Rough figures, taken from calculations and perturbed at random.

What does approximate r2SCAN (VASP, on a learned potential's structure, grain ang: 13, mesh ang: 42, relaxed ang: 8) give for the segregation energy per defect of the second variant of the Σ3 twist (110) copper grain boundary with a tight-site vacancy and an impurity S atom occupying interstice 3? about -0.93 eV.
Approximate r2SCAN (VASP, on a learned potential's structure, cutoff ev: 450, mesh ang: 32, semicore: True) predicts the segregation energy per defect for the rhodium Σ19(331) boundary with O incorporated interstitially at position no. 1 to be -1.5 eV.
Here the segregation energy per defect for a Σ5(310) tungsten grain boundary with carbon occupying interstitial position 1 is given by approximate HSE06 (Ansatz, on a learned potential's structure, mesh ang: 24) as about -2.54 eV.
Modelling a Σ13(510) grain boundary in Mo with its tight atom taken out with approximate r2SCAN (VASP, on a learned potential's structure, cutoff ev: 450, grain ang: 15, mesh ang: 32, relaxed ang: 10, semicore: True), one finds that the segregation energy per defect is -3.07 eV.
